Estimates for ideal, clean interfaces

We ran ML-estimated r2SCAN+rVV10 on the orthorhombic Ir2Si(100)/orthorhombic Ru5Si3(110) interface and found that its work of separation is 4.74 J/m².